Machine-learning estimates, not calculations

Within estimated r2SCAN+rVV10, P4/mmm FePd(001) on P63/mcm Sc5Ge3(0001) is found to have a work of separation (WoS) of 3.3 J/m².
Within estimated r2SCAN+rVV10, fcc Ag (110) grown on CrB-type NiB (111) is found to have a work of separation (WoS) of 2.2 J/m².
cubic InSb (110) grown on cubic BaS (100) was studied in estimated r2SCAN+rVV10, where its work of separation (WoS) equals 0.4 J/m².
Within estimated r2SCAN+rVV10, α-Pt$_2$Si (101) grown on monoclinic YTaO$_4$ (010) (remark: this method failed a lab check: work of separation) is found to have a work of separation (WoS) of 0.7 J/m².
tetragonal TaAs (001) grown on zircon-type HfSiO$_4$ (101) was studied in estimated r2SCAN+rVV10 (remark: this method failed a lab check: work of separation), where its work of separation (WoS) equals 1.8 J/m².
Fd-3m Bi2Ir2O7(100) on I4/mmm Rb2CaH4(001) was studied in estimated r2SCAN+rVV10 (remark: this method failed a lab check: work of separation), where its work of separation (WoS) equals 0.7 J/m².
fcc Rh (111) grown on rhombohedral ZnSnF$_6$ (01$\bar{1}$2) was studied in estimated r2SCAN+rVV10 (remark: this method failed a lab check: work of separation), where its work of separation (WoS) equals 0.4 J/m².
tetragonal Nb$_5$Te$_4$ (110) grown on tetragonal ZrS (001) was studied in estimated r2SCAN+rVV10, where its work of separation (WoS) equals 0.5 J/m².
Within estimated r2SCAN+rVV10, bcc Mo (111) grown on tetragonal MoSi$_2$ (001) is found to have a work of separation (WoS) of 4.4 J/m².
Within estimated r2SCAN+rVV10, P4/mmm TaRu(101) on Pnma SnS(100) (remark: this method failed a lab check: work of separation) is found to have a work of separation (WoS) of 2 J/m².
Within estimated r2SCAN+rVV10, hexagonal Ta$_2$GaC (0001) grown on cubic InP (111)B (remark: this method failed a lab check: work of separation) is found to have a work of separation (WoS) of 3.7 J/m².
Within estimated r2SCAN+rVV10, monoclinic ZrSe$_3$ (001) grown on rock-salt NaI (110) is found to have a work of separation (WoS) of 0.2 J/m².